| crystal | symmetry | case | method | remark | transition level ε(+/0) measured from the VBM [eV] |
|---|---|---|---|---|---|
| PaTlSiO5 | C2/c, no. 15 | O(i) defect | ML-r²SCAN with HSE06 band edges | further charges may be stable | 0.9 |
| C32H28F6N8O4Ni | P-1, no. 2 | V(F) defect | ML-HSE06 | further charges may be stable | 0.5 |
| CuAl2Cr3S8 | R3m | Mg on Cu's site | ML-r²SCAN+rVV10 with HSE06 band edges | further charges may be stable | 1.9 |
| BiBaRb | P4/nmm, no. 129 | V(Ba) defect | ML-HSE06 | further charges may be stable | 0.2 |
| NdScSe3 | P21/m, no. 11 | Te(Nd) defect | ML-r²SCAN+rVV10 with HSE06 band edges | further charges may be stable; 4f levels left out | 0.7 |
| InBa3P3 | Pnma, no. 62 | V(Ba) defect | ML-r²SCAN with HSE06 band edges | further charges may be stable | 0.3 |
| ordered Sr0.25Ca0.75Se | I41/a, no. 88 | Ca(Sr) defect | ML-HSE06 | further charges may be stable | 0.0 |
| In3FeCu4Te8 | P-4, no. 81 | Fe(Te) defect | ML-HSE06 | further charges may be stable | 0.2 |
| Cu2ScGaO4 | P-3m1 | Zr on Sc's site | ML-r²SCAN with HSE06 band edges | further charges may be stable | 2.4 |
| barium triselenide | P-421m, no. 113 | F(Se) defect | ML-HSE06 | further charges may be stable | 0.4 |
| antimony selenide | C2/m, no. 12 | Cl(Se) defect | ML-r²SCAN+rVV10 with HSE06 band edges | further charges may be stable | 0.8 |
| VNbNa6Se6S2 | R3m, no. 160 | Va(V) defect | ML-HSE06 | further charges may be stable | 1.1 |